Properties predicted by machine learning for known or invented materials (not first-principles results).

* MgAsSeS2 (C2/m), at 300 K: ML-r2SCAN+rVV10 isotope-pure lattice thermal conductivity (LTC) 5.3 W/m·K
* Na6(PO4)2·H2O (No. 15): ML-r²SCAN ε∞ 2.28
* MgAsSi (R-3m): ML-r²SCAN plasma frequency 1.18 eV
* single-layer h-BN on a platinum (111) electrode: ML-r2SCAN+rVV10 with HSE06 band edges (remark: this method failed a lab check) ΦBn 3.94 eV
* β-Al0.5In0.25Ga1.25O3/β-AlIn0.25Ga0.75O3 on β-AlIn0.25Ga0.75O3(−201): an ML model of a dielectric-dependent hybrid + SOC (remark: this method failed a lab check) valence band step from the second layer to the first layer 0.21 eV
* interface of InGaAs (In content 37.5%) with Al0.25Ga0.75As0.75Sb0.25, strained to In0.8125Ga0.1875P (001): ML-HSE06 + SOC (remark: this method failed a lab check) conduction band step from the first layer to the second layer 0.53 eV
* amorphous As16Ga3Te81: an ML model of a learned potential density (d) 5.66 g/cm³
* Cu2ZnHfTe2S2 (No. 5), (001) surface plane, from the bulk band edges: ML-HSE06 VBM depth below vacuum 5.64 eV
* CuNb3O8 (No. 14), H replacing O, in the growth that favours it most: ML-r2SCAN with HSE06 band edges (remark: further charges may be stable) formation energy (EF = Eg/2) 2.16 eV
* ZnAl2O4 (No. 227), (110) surface plane: ML-r²SCAN VBM depth below vacuum 6.19 eV
* Ta6MnSb (No. 139): ML-r²SCAN estimated bandgap 0.00 eV
* Ruddlesden–Popper Sr2FeO3F: ML-r2SCAN+U and HSE06 total (electronic + ionic) dielectric constant 16.7
* Ca3Nb2O8 (No. 12), temperature: 300: ML-r²SCAN isotope-pure κph at T = 300 K, averaged over directions (BTE, r2SCAN) 4.5 W/m·K
* interface of InAs0.1875P0.75Sb0.0625 with In0.625Al0.375As0.8125Sb0.1875, strained to InAs (001): ML-HSE06 + SOC (remark: this method failed a lab check) valence band step from the second layer to the first layer -0.14 eV
* TaBeV9Ag2 (Pmm2): ML-r²SCAN modulus of rigidity 60 GPa
* Zn3TeO6 (No. 146): ML-r2SCAN+U incompressibility 166 GPa
* aluminum nitride (0001)/TaMoN interface: ML-r2SCAN with HSE06 band edges (remark: this method failed a lab check) ΦBn 2.77 eV
* TiNi5Si (No. 123): ML-r²SCAN E_form -0.47 eV atom⁻¹
* Ra4Re6O19 (No. 4): ML-r²SCAN E_form -2.19 eV atom⁻¹
* CsCr(NH3)6(ClO4)2Cl2 (No. 148): ML-r2SCAN+U effective mass (holes) 17.8 m_0
* KUVO6 (P21/c): ML-r²SCAN optical dielectric constant calculated with r2SCAN 3.54
* SmBi2O4I (No. 123): ML-r²SCAN (remark: without LO-TO splitting) maximum zone-center phonon frequency (no LO-TO splitting) 520 cm-1
* Zr2Fe3Ga4 (Fmmm), (001) surface: ML-RPBE Ead of N using RPBE -0.82 eV
* hexagonal palladium silicide (10-10)/monoclinic gallium oxide (100) Schottky contact: ML-r2SCAN+rVV10 with HSE06 band edges (remark: this method failed a lab check) ΦBn 0.25 eV